Surrogate-model predictions for possibly hypothetical materials.

Q: What does ML-DFT (r2SCAN) give for Ca2 Ir1 O6 Sn1 (C2/m)?
A: The effective hole mass is 4 mₑ.

Task: estimate the ML-r2SCAN+rVV10 result for CsLiPaTe3 (P21/m).
Answer: bulk modulus K 21 GPa

Q: What does ML-DFT (r2SCAN) give for Ho2 Mn3 (Fdd2)?
A: The bulk modulus K is 53 GPa.

Task: estimate the ML-hybrid DFT (HSE06) result for B1 Br12 F4 Ga1 Li15 N3 (R3m).
Answer: estimated bandgap 3.9 eV

Task: estimate the ML-DFT (r2SCAN) result for HfCu6Si2N6 (P3m1).
Answer: effective hole mass 1.3 mₑ

Task: estimate the ML-r2SCAN+rVV10 result for Ag3 O10 P5 Rb2 (P1).
Answer: electron band mass 1.2 mₑ

Task: estimate the ML-DFT (r2SCAN) result for Rh and La on each other's sites in La3 Nb2 Rh4 (C2/m) (charge: 0).
Answer: defect formation energy E_form of a closely spaced antisite pair 3.3 eV

Q: What does ML-DFT (r2SCAN) give for B6 In8 N4 Se1 (P-6m2)?
A: The estimated bandgap is 0.0 eV.

Q: What does ML-DFT (PBEsol) give for the (010) B2 Ca7 Sn3 Sr9 surface (Pmm2)?
A: The specific surface energy is 0.5 J/m².

Task: estimate the ML-r2SCAN+rVV10 result for Hf-Sb-Te glass (27 at.% Sb and 20 at.% Te, balance Hf) (remark: a learned potential made the glass).
Answer: elastic modulus (E) 71 GPa

Task: estimate the ML-r2SCAN+rVV10 result for Br3 Nb1 S1 (P2/c) (remark: without LO-TO splitting).
Answer: highest Γ-point phonon frequency 478 cm⁻¹

Q: What does ML-r2SCAN+rVV10 give for K2HgSnTeS3 (Cm)?
A: The G is 11 GPa.